Estimates, from a fitted model

# ML-estimated shear modulus [GPa]; ML-estimated atomic volume [Å^3]; ML-estimated melting temperature T_m [kelvin]
WZr4 is 36.1, 21.6, 1800
Li<sub>2</sub>ReB<sub>2</sub> [#65] is 56, 11.81, 1500
TbTi2GeC is 79, 16.46, 2100
OPSbSr<sub>4</sub> is 31.9, 28.2, 1700
GeMo<sub>2</sub> is 104, 14.97, 2100
CaPdO<sub>3</sub> is 77, 11.24, 1600
CaRuGe<sub>2</sub>O<sub>7</sub> is 44.8, 12.30, 1500
Li8Co2Si3 [R3c] is 33.1, 14.09, 1000